Surrogate-model predictions (not calculations):

* C4H12O6P2 (I-4m2), vacant O site (Va_O): ML-r2SCAN with HSE06 band edges (remark: further charges may be stable) trap level Et − Ev (+1/0) 2.09 eV
* germanium diselenide (I-42d), F substituting for Se (F_Se): ML-hybrid DFT (HSE06) (remark: further charges may be stable) trap level Et − Ev (+1/0) 1.09 eV
* In2Te3S2 (C2/m), vanadium substituting for In: ML-r2SCAN+rVV10 with HSE06 band edges (remark: further charges may be stable) trap level Et − Ev (+1/0) 0.27 eV
* Ba2P2TeO9 (P-1), F substituting for O (F_O): ML-hybrid DFT (HSE06) (remark: further charges may be stable) trap level Et − Ev (+1/0) 3.57 eV
* Ti3O3N2 (Cmcm), Si substituting for N (Si_N): ML-hybrid DFT (HSE06) (remark: further charges may be stable) trap level Et − Ev (+1/0) 2.59 eV
* Cu2BeO2 (I41/acd), Cu on O's site: ML-r2SCAN with HSE06 band edges (remark: further charges may be stable) trap level Et − Ev (+1/0) 0.87 eV
* calcium oxalate (Pmna), H interstitial (H_i): ML-r2SCAN with HSE06 band edges (remark: further charges may be stable) trap level Et − Ev (+1/0) 3.20 eV
* hafnium(IV) nitride (I-43d), Ta substituting for Hf (Ta_Hf): ML-r2SCAN with HSE06 band edges (remark: further charges may be stable) trap level Et − Ev (+1/0) 1.92 eV
* InGa7N8 (Cm), vacant N site (Va_N): ML-hybrid DFT (HSE06) (remark: further charges may be stable) trap level Et − Ev (+1/0) 2.66 eV
* AlGaB2As4 (P1), antisite As on the B sublattice (As_B): ML-r2SCAN with HSE06 band edges (remark: further charges may be stable) trap level Et − Ev (+1/0) 0.93 eV
* Cu6TaNbSe8 (F-43m), Mg substituting for Cu (Mg_Cu): ML-hybrid DFT (HSE06) (remark: further charges may be stable) trap level Et − Ev (+1/0) 1.48 eV
* NaAlSi2O6 (C2/c), antisite Al on the Si sublattice (Al_Si): ML-r2SCAN with HSE06 band edges (remark: further charges may be stable) trap level Et − Ev (+1/0) 0.33 eV
* C4H6AgN3 (I-42d), O substituting for N (O_N): ML-r2SCAN+rVV10 with HSE06 band edges (remark: further charges may be stable) trap level Et − Ev (+1/0) 2.10 eV
* InGaN2 (I-42d), interstitial H: ML-DD-RSH-CAM (remark: further charges may be stable) trap level Et − Ev (+1/0) 1.60 eV
* K2ZrSi3O9 (P63/m), Tm on K's site: ML-r2SCAN with HSE06 band edges (remark: further charges may be stable; 4f levels left out) trap level Et − Ev (+1/0) 5.78 eV
* ZnMoWS6 (P2_12_12), interstitial S (S_i): ML-hybrid DFT (HSE06) (remark: further charges may be stable) trap level Et − Ev (+1/0) 0.29 eV
* RaFe2(PO4)2 (P2_1/c), N substituting for O (N_O): ML-hybrid DFT (HSE06) (remark: further charges may be stable) trap level Et − Ev (+1/0) 0.42 eV
* Cu2MgSiSeS3 (Cm), P substituting for Si (P_Si): ML-r2SCAN with HSE06 band edges (remark: further charges may be stable) trap level Et − Ev (+1/0) 1.58 eV
* Ba3(PO4)2 (R-3m), Eu on Ba's site: ML-r2SCAN with HSE06 band edges (remark: further charges may be stable) trap level Et − Ev (+1/0) 2.55 eV
* Ru2Ge3 (Pbcn), H interstitial (H_i): ML-hybrid DFT (HSE06) (remark: further charges may be stable) trap level Et − Ev (+1/0) 0.86 eV
* Ca2Si2As3P (C2), vacant As site (Va_As): ML-hybrid DFT (HSE06) (remark: further charges may be stable) trap level Et − Ev (+1/0) 0.79 eV
* W7MoSe16 (P-6m2), F substituting for Se (F_Se): ML-r2SCAN+rVV10 with HSE06 band edges (remark: further charges may be stable) trap level Et − Ev (+1/0) 0.59 eV
* Na4Mg3H10 (P-1), Nd substituting for Mg (Nd_Mg): ML-r2SCAN with HSE06 band edges (remark: further charges may be stable; 4f levels left out) trap level Et − Ev (+1/0) 3.32 eV
* IrSO3 (P2_1/m), interstitial Ir (Ir_i): ML-hybrid DFT (HSE06) (remark: further charges may be stable) trap level Et − Ev (+1/0) 1.00 eV
* CdHgTe2 (Pna21), Te on Cd's site: ML-DD-RSH-CAM (remark: further charges may be stable) trap level Et − Ev (+1/0) 0.37 eV
* strontium indate (Fd-3m), interstitial Sr (Sr_i): ML-r2SCAN with HSE06 band edges (remark: further charges may be stable) trap level Et − Ev (+1/0) 3.25 eV
* InSnSiN3 (P2_1), antisite In on the Si sublattice (In_Si): ML-r2SCAN with HSE06 band edges (remark: further charges may be stable) trap level Et − Ev (+1/0) 0.06 eV
* AgIn3As2Se2 (P-4m2), Ca on Ag's site: ML-r2SCAN+rVV10 with HSE06 band edges (remark: further charges may be stable) trap level Et − Ev (+1/0) 0.47 eV
* Ca2MgWO6 (P3m1), O vacancy: ML-DD-RSH-CAM (remark: further charges may be stable) trap level Et − Ev (+1/0) 5.15 eV
* La3Ga3Al2O12 (I-4), La on Ga's site: ML-DD-RSH-CAM (remark: further charges may be stable) trap level Et − Ev (+1/0) 1.83 eV
* Sr2GeSiN4 (I-4), vacant N site (Va_N): ML-r2SCAN with HSE06 band edges (remark: further charges may be stable) trap level Et − Ev (+1/0) 3.02 eV
* AlN (P63mc), Mn on Al's site: ML-PBE0 (remark: further charges may be stable) trap level Et − Ev (+1/0) 1.50 eV